Machine-learning estimates, not calculations

At the estimated r²SCAN+rVV10 level, P63/mmc V2AlC(10-10) on Cmcm ZrSi(111) shows a work of separation (WoS) of 2 J m-2.
At the estimated r²SCAN+rVV10 level, fcc Au(111) grown on delafossite PtCoO2(11-20) shows a work of separation (WoS) of 1.8 J m-2.
According to estimated r²SCAN+rVV10, monoclinic Nb2O5(100) grown on orthorhombic RbO(011) has a work of separation (WoS) of 0.55 J m-2.
According to estimated r²SCAN+rVV10, orthorhombic LiC(101) grown on zinc-blende AlSb(100) has a work of separation (WoS) of 0.76 J m-2.
According to estimated r²SCAN+rVV10, Zn(0001) on ReB2(10−10) (rhenium diboride structure) (remark: this method has passed no lab check, and failed one on pairs that react) has an interfacial cleavage energy of 2.76 J m-2.
According to estimated r²SCAN+rVV10, orthorhombic Ir3Si4(100) grown on tetragonal Th2N2Te(101) (remark: this method failed a lab check: work of separation) has a work of separation (WoS) of 1.68 J m-2.
According to estimated r²SCAN+rVV10, B2 PrMg(111) grown on rhombohedral Ni3S2(10-11) has a work of separation (WoS) of 2.87 J m-2.
According to estimated r²SCAN+rVV10, antiperovskite Ti3InN(110) grown on cubic PbSe(100) (remark: this method failed a lab check: work of separation) has a work of separation (WoS) of 2.58 J m-2.